Rough figures, taken from calculations and perturbed at random

According to approximate hybrid DFT (HSE06), a defect pair of the H interstitial and Hf on the Al site in theta-Al₂O₃ has an Eb (neutral defects, energy cost of separating the pair) of 3.98 eV. According to approximate hybrid DFT (HSE06), C on Si's site next to interstitial Cr in diamond cubic Si [Fd-3m] has an Eb (neutral defects, energy cost of separating the pair) of 0.24 eV.